In place of calculations or measurements, all entries below give a machine-learned model's estimate of what the named method would yield. Some random noise has been added.

With exchange and correlation described by estimated HSE06, the binding energy (energy released when two neutral defects form a neutral pair) for SiGe, ordered as zinc blende (the real alloy is random) containing a single Zr interstitial and the Mg-on-Si substitution as nearest neighbours is 1.9 eV.
The binding energy (cost of moving the two defects far apart, all species neutral) for an interstitial Ni atom adjacent to S on the As sublattice in zinc-blende AlAs, according to estimated HSE06, is 0.29 eV.
Turning to SiGe (F-43m) containing Zr occupying one Ge site and interstitial C as nearest neighbours, the estimated HSE06 defect-pair binding energy (all species neutral, positive for attraction) amounts to about 3.0 eV.
Q: What is the estimated r2SCAN solute segregation energy (energy with the dopant at its preferred interface site less that with it in the semiconductor) for the ZrVSi/Si(001) interface with one Mg atom in place of a host Si atom (remark: an idealized interface)? A: -1.7 eV.
Note that the estimated HSE06 interstitial-to-cluster binding energy for an extra Ta atom between lattice sites added to a monovacancy with two Sn substituted in its first shell in Si (Fd-3m) (remark: all defects neutral) is 2.2 eV.
In the estimated HSE06 description of a complex of As at a site normally held by O and an extra B atom between lattice sites at nearest-neighbour separation in α-Al2O3, the pair dissociation energy (energy needed to split the neutral pair into isolated neutral defects) is 6.9 eV.
Applied to a defect pair in ZnTe with an extra vanadium atom between lattice sites next to Cl at a site normally held by Te, estimated HSE06 gives the complex binding energy (sum of the two neutral formation energies minus that of the neutral pair) as 0.46 eV.
Next is the Pd_Si substitutional defect and substitutional Pt on the Ge site in adjacent positions in the SiGe, ordered as zinc blende (the real alloy is random) lattice, where estimated HSE06 puts the pair binding strength (energy by which the neutral pair lies below its separate neutral constituents) at about 0.3 eV.
The predicted segregation energy (negative when the best interface site is more stable than a site inside the semiconductor) for the B_Si substitutional defect at the SiGe(001) face beneath a layer of Sr (remark: an idealized interface), using estimated r2SCAN, is about -0.4 eV.
